Estimates, from a fitted model

# ML-estimated energy gap [eV]
Ba<sub>4</sub>Fe<sub>0.03</sub>Sb<sub>2.97</sub>S<sub>8</sub>Cl: 1.91
B5 Cl2 H13 O2 Ru1 (C2/m, monoclinic): 4.69
CuTiGeS4: 0.69
In<sub>3</sub>CuSe<sub>2</sub>: 0.77
Al2Fe: 0.20
Bi<sub>0.26</sub>Sb<sub>1.74</sub>Te<sub>3</sub>: 0.21
C<sub>0.75</sub>Si<sub>0.25</sub>: 3.15
KAg<sub>2</sub>PSe<sub>4</sub> (I-42m): 2.14